According to ML-r2SCAN, a (1 0 0)-oriented surface of orthorhombic CaGe (Cmcm, orthorhombic) has a work function of 3.21 eV.